Ba2La(GeO3)3F in P21/m, (100) surface / ML-r²SCAN / tensile surface stress τ averaged over in-plane directions 0.2 N/m
CuRhSi2(001) slab in Immm / ML-r²SCAN / tensile surface stress τ averaged over in-plane directions 0.4 N/m
ZrAgSi(101) slab in Pnma / ML-r²SCAN / tensile surface stress τ averaged over in-plane directions 1.1 N/m
MgHf2Sn3(001) slab in Cmmm / ML-r²SCAN / tensile surface stress τ averaged over in-plane directions 1.8 N/m
Sr3Si4P6 in P21/m, (101) surface / ML-r2SCAN+rVV10 / tensile surface stress τ averaged over in-plane directions 0.5 N/m
CsFr2SiF7(110) slab in P4/mbm / ML-r²SCAN / tensile surface stress τ averaged over in-plane directions 0.1 N/m
Co3Rh4Pt(0001) slab in P6_3/mmc / ML-r²SCAN / tensile surface stress τ averaged over in-plane directions 2.6 N/m
ZrRuB2(100) slab in Pnma / ML-r²SCAN / tensile surface stress τ averaged over in-plane directions 1.8 N/m
Ba6PdZn(10-10) slab in P-31c / ML-r²SCAN / tensile surface stress τ averaged over in-plane directions 0.1 N/m
CuCoO2(01-12) slab in R-3m / ML-r²SCAN / tensile surface stress τ averaged over in-plane directions 0.6 N/m
Rh2Pt3(110) slab in I4/mmm / ML-r²SCAN / tensile surface stress τ averaged over in-plane directions 3.0 N/m
Cr7Ge(101) slab in I4/mmm / ML-r²SCAN / tensile surface stress τ averaged over in-plane directions 0.5 N/m
CuO2 in P42/mnm, (101) surface / ML-r²SCAN / tensile surface stress τ averaged over in-plane directions 1.2 N/m
SrAl2(P2O7)2(112) slab in P-1 / ML-r²SCAN / tensile surface stress τ averaged over in-plane directions 1.9 N/m
La2RhAl(100) slab in P4/mmm / ML-r²SCAN / tensile surface stress τ averaged over in-plane directions 0.7 N/m
Ag2HgSnS2Se2 in C2, (13-1) surface / ML-r2SCAN+rVV10 / tensile surface stress τ averaged over in-plane directions 0.3 N/m
U2O2Cl5(221) slab in Cmmm / ML-r²SCAN / tensile surface stress τ averaged over in-plane directions 0.2 N/m
Co3Sb2O(121) slab in Immm / ML-r2SCAN+rVV10 / tensile surface stress τ averaged over in-plane directions 0.9 N/m
V3Cr3Ge2 in R32, (10-14) surface / ML-r²SCAN / tensile surface stress τ averaged over in-plane directions 0.9 N/m
Gd2Pb(11-20) slab in P6_3/mmc / ML-r²SCAN / tensile surface stress τ averaged over in-plane directions 1.0 N/m
C22H17N in C2, (011) surface / ML-r²SCAN / tensile surface stress τ averaged over in-plane directions 0.1 N/m
La4Ni3MoO12(001) slab in P2_1/m / ML-r²SCAN / tensile surface stress τ averaged over in-plane directions 0.6 N/m
YPdPt in P-62m, (10-10) surface / ML-r²SCAN / tensile surface stress τ averaged over in-plane directions 1.3 N/m
Y5InAg2(101) slab in I4/mcm / ML-r²SCAN / tensile surface stress τ averaged over in-plane directions 0.5 N/m
Y3Pa3CuTe2(10-11) slab in P-62m / ML-r²SCAN / tensile surface stress τ averaged over in-plane directions 0.8 N/m
MgPb2O3 in Pnma, (012) surface / ML-r²SCAN / tensile surface stress τ averaged over in-plane directions 0.2 N/m
Hf4ZrCu in P4/mmm, (001) surface / ML-r²SCAN / tensile surface stress τ averaged over in-plane directions 1.4 N/m
CrTe(11-20) slab in P6_3/mmc / ML-r²SCAN / tensile surface stress τ averaged over in-plane directions 1.3 N/m
Be3GaGe2(10-11) slab in P6/mmm / ML-r²SCAN / tensile surface stress τ averaged over in-plane directions 1.4 N/m
RbAgO(103) slab in I4/mmm / ML-r²SCAN / tensile surface stress τ averaged over in-plane directions 0.3 N/m
Ga3AsSe2S(010) slab in Pmn2_1 / ML-r2SCAN+rVV10 / tensile surface stress τ averaged over in-plane directions 0.2 N/m
Y2Ni2Pd(101) slab in Immm / ML-r²SCAN / tensile surface stress τ averaged over in-plane directions 1.8 N/m